Crystal & Space group & System & Functional & Remark & Result \\
\hline
VCoSi on 3C-SiC(110) & - & - & ML-r2SCAN with HSE06 band edges & this method failed a lab check & electron Schottky barrier 0.46 eV \\
Zn$_3$(FeO$_3$)(CO$_3$)(OH) & P-1, triclinic & - & ML-HSE06 & - & estimated E$_{gap}$ 3.79 eV \\
Cu$_8$LaBa$_2$Br & Immm, orthorhombic & - & ML-r²SCAN & - & resistivity ρ at 300 K 41.7 μΩ-cm \\
interface between RuAl(110) and Y$_2$SiO$_5$(001) (X2 oxyorthosilicate structure) & - & - & ML-r2SCAN+rVV10 with HSE06 band edges & - & electron Schottky barrier 3.19 eV \\
VPbCsSe$_4$ & P2$_1$2$_1$2$_1$, orthorhombic & - & ML-r2SCAN+rVV10 & - & hole mass 2.14 m₀ \\
interface between Ti(0001) and ZrO$_2$(−111) (baddeleyite structure) & - & - & ML-r2SCAN+rVV10 with HSE06 band edges & - & electron Schottky barrier 1.03 eV \\
α-Ga$_2$O$_3$(0001) with a SrVO$_3$ overlayer & - & - & ML-r2SCAN with HSE06 band edges & this method failed a lab check & electron Schottky barrier 1.23 eV \\
BiSb3S6 & R-3m & - & ML-r2SCAN and r2SCAN+rVV10 & - & clamped-ion dielectric permittivity ε(∞) 13.7 \\
Ni$_2$Co$_2$CN & P6$_3$/mmc, hexagonal & - & ML-r²SCAN & - & resistivity ρ at 300 K 43.9 μΩ-cm \\
1L ZrS$_3$ contacted by AuIn$_2$(111) & - & - & ML-r2SCAN+rVV10 & - & W$_{ad}$ (unrelaxed) 0.45 J m-2 \\
1L h-BN contacted by Ta$_2$Se & - & - & ML-r2SCAN+rVV10 & - & W$_{ad}$ (unrelaxed) 0.30 J m-2 \\
tin disulfide (116) & I4$_1$/amd, tetragonal & - & ML-RPBE & - & NH adsorption energy (RPBE) 1.23 eV \\
RaMoO4 & P21/c & - & ML-r2SCAN+U & - & estimated E$_{gap}$ 4.67 eV \\
a-Ca$_{0.6}$Si$_{0.4}$O$_{1.2}$N$_{0.13}$ on a 1L MoS$_2$ substrate & - & - & ML-r2SCAN with hybrid band edges & a learned potential made the glass; this method failed a lab check & conduction band lineup (Ca$_{0.6}$Si$_{0.4}$O$_{1.2}$N$_{0.13}$ measured from MoS$_2$) 3.28 eV \\
NdS$_2$H (10-2) & P2$_1$/m, monoclinic & from the bulk band edges & ML-r²SCAN & 4f levels left out & IP 5.68 eV \\
melt-quenched amorphous SnSbP (atomic ratio Sn:Sb:P = 73:8:19) & - & - & ML-r2SCAN+rVV10 & a learned potential made the glass & E$_{form}$ 0.11 eV per atom \\